Machine-learning estimates, not calculations

{"formula": "Fm-3m HfB12(111) on P4/nmm SnO(001)", "xc": "ML-r2SCAN+rVV10", "remark": "this method failed a lab check: work of separation", "work of separation [J/m²]": 1.29}
{"formula": "P63/mmc Cd(10-10) on Pnna SnWO4(010)", "xc": "ML-r2SCAN+rVV10", "remark": "this method failed a lab check: work of separation", "work of separation [J/m²]": 0.5}
{"formula": "hcp Er(10-10)/orthorhombic Al4CO4(010)", "xc": "ML-r2SCAN+rVV10", "remark": "this method failed a lab check: work of separation", "work of separation [J/m²]": 2.05}
{"formula": "fcc Au(111)/monoclinic HfS3(001)", "xc": "ML-r2SCAN+rVV10", "remark": "this method failed a lab check: work of separation", "work of separation [J/m²]": 0.54}